Predictions of a model fitted to DFT for possibly hypothetical materials (not simulated directly)

| crystal | symmetry | case | theory | remark | result |
|---|---|---|---|---|---|
| junction between SrHfO₃ and KNbO₃ grown on SrTiO₃(001) | - | - | an ML model of a dielectric-dependent hybrid+SOC | this method failed a lab check | conduction band offset Ec(KNbO₃) − Ec(SrHfO₃) -3.12 eV |
| a-SiO₂/(Sn,Rb)Ox/a-HfO₂ (Sn:Rb = 75:25 in the interlayer) | - | - | ML-r2SCAN | a learned potential made the glass; this method failed a lab check; the HfO2 is largely crystalline | threshold-voltage change (ΔVTH) -0.588 V |
| P3₁21 Te (101̄0)/F4̄3m CdSe (110), fit 3 | - | - | ML-r²SCAN+rVV10 with HSE06 band edges | - | valence band offset Ev(Te) − Ev(CdSe) 1.11 eV |
| InN₃Sc₄ | P4̄m2 | - | ML-r²SCAN+rVV10 | - | shear elastic modulus 98 GPa |
| La₂O₃ | C2/m | at 300 K | ML-r2SCAN | - | kL (no isotope scattering) 2.47 W/m·K |
| GeKPtRbTe₄ | R32 | - | ML-r2SCAN | - | predicted bandgap 0.92 eV |
| AsHLa₂O₂ | P2/m | - | ML-r2SCAN | - | formation enthalpy -2.53 eV/atom |
| GaMg₂Y | P4/mmm | - | ML-r2SCAN | - | plasma energy 4.87 eV |
| a-Ge₀.₆Lu₀.₄O₁.₅₄N₀.₁₇/4H-SiC stack | - | - | ML-r²SCAN with hybrid band edges | a learned potential made the glass; this method failed a lab check | conduction band offset Ec(Ge₀.₆Lu₀.₄O₁.₅₄N₀.₁₇) − Ec(4H-SiC) 0.00 eV |
| Ca₂K₂Se₆U | C2/m | - | ML-HSE06 | - | predicted bandgap 1.95 eV |
| Pm3̄m RuAl (110)/F4̄3m LuNiSb (110) interface | - | - | ML-r²SCAN+rVV10 with HSE06 band edges | this method failed a lab check | barrier height ΦBn 0.19 eV |
| Ima2 Sr₂In₂O₅ (100)/R3̄m Ba₃Nb₂O₈ (0001) | - | - | ML-r²SCAN+rVV10 with HSE06 band edges | - | valence band offset Ev(Sr₂In₂O₅) − Ev(Ba₃Nb₂O₈) 2.36 eV |
| a-Al₂O₃-B₂O₃ (molar ratio 91:9) | - | - | ML-r²SCAN+rVV10 | a learned potential made the glass | formation energy -3.16 eV/atom |
| junction between AlAs₀.₆₂₅P₀.₃₇₅ and Al₀.₃₇₅Ga₀.₆₂₅As₀.₀₆₂₅P₀.₉₃₇₅ grown on AlP(001) | - | - | ML-HSE06+SOC | this method failed a lab check | valence band offset Ev(AlAs₀.₆₂₅P₀.₃₇₅) − Ev(Al₀.₃₇₅Ga₀.₆₂₅As₀.₀₆₂₅P₀.₉₃₇₅) 0.05 eV |
| Se₈SnY₄ | F4̄3m | - | ML-r²SCAN and PBEsol+U | - | ε(0) 13.7 |
| SrBiO(BO3) | C2/m | at 300 K | ML-r2SCAN | - | kL (no isotope scattering) 2.17 W/m·K |